Compound  Space group  Theory  Interband ε2 (3 eV)
Zr2Sc4CuNi2  #99  ML-r2SCAN  11.8
Er5Pt2Cd  #140  ML-r2SCAN  7.67
BaPd2Bi2  #11  ML-r2SCAN+rVV10  9.4
TaW3  Cm  ML-r2SCAN  19.3
Y5NiRu4  #123  ML-r2SCAN  10.0
Zr6Al5Au10  #166  ML-r2SCAN  12.9
ThZrTaN3  #11  ML-r2SCAN  9.3
YHf14Cu2AsN3  Cmmm  ML-r2SCAN  12.6
Li6Mg3Tl  #11  ML-r2SCAN  5.91
SrYZn6  #123  ML-r2SCAN  10.0
BaCu2Zn  #125  ML-r2SCAN  5.92
Nb2TiCu  #123  ML-r2SCAN  16.9
Sc7In3CuNi2Ge2P2  P1  ML-r2SCAN  14.3
LaAl7Sn29Ru22  R-3m  ML-r2SCAN  18.0
Sc3Pt4Ga4  #71  ML-r2SCAN  12.5
Y3Ni2RhSb3  #44  ML-r2SCAN  12.3
La3Pt7Ge2  #65  ML-r2SCAN  14.1
YMnPdSi2  Pm-3m  ML-r2SCAN  12.0
La2GaSr  #63  ML-r2SCAN+rVV10  7.78
Er3Co3ClF  P63/mmc  ML-r2SCAN  11.4
Rh2NiGa  #225  ML-r2SCAN  15.0
HfAg9  #12  ML-r2SCAN  8.9
Ba2Ni4GeAs3  #99  ML-r2SCAN  6.18
MgInRu3  #11  ML-r2SCAN  21.6